ML-DFT (r2SCAN) predicts that Gd2 O5 Zr1 [P-1, No. 2] has an energy difference from the first conduction band to the next with the same spin of 0.09 eV.
ML-r2SCAN+U+rVV10 predicts that CeH2Br6 [C2/c] has an energy difference from the first conduction band to the next with the same spin of 0.01 eV.
ML-r2SCAN+U predicts that Cu2 O7 Ta2 [C2/m, No. 12] has an energy difference from the first conduction band to the next with the same spin of 0.06 eV.
ML-r2SCAN+rVV10 gives Br4 Pu1 Tl1 [P2/m, No. 10] an energy difference from the first conduction band to the next with the same spin of 0.04 eV.
ML-r2SCAN+U predicts that Co1 F6 Sn2 [P2_1/c, No. 14] has an energy difference from the first conduction band to the next with the same spin of 0.01 eV.
ML-DFT (r2SCAN) gives O6 Os1 Se1 Sr1 [P312, No. 149] an energy difference from the first conduction band to the next with the same spin of 0.08 eV.
ML-r2SCAN+U+rVV10 gives C10H24CoP2Te16S2 [P-1] an energy difference from the first conduction band to the next with the same spin of 0.17 eV.
ML-r2SCAN+U gives CaMg2Mn2O8 [P21/m] an energy difference from the first conduction band to the next with the same spin of 0.01 eV.